ML estimates for possibly hypothetical materials

## amorphous Ti21S79
ML-r2SCAN+rVV10 results
remark: a learned potential made the glass
Young's modulus: 23.5 GPa

## amorphous Si65Ca15N11B9 oxide
ML-r2SCAN+rVV10 results
remark: a learned potential made the glass
Young's modulus: 62 GPa

## glassy B$_{13}$Fe$_{62}$P$_{25}$
ML-r2SCAN results
remark: a learned potential made the glass; the modulus is about 15% above a fully relaxed glass's
Young's modulus: 162 GPa

## amorphous La60Si31Zr9 oxide
ML-r2SCAN+rVV10 results
remark: a learned potential made the glass
Young's modulus: 82 GPa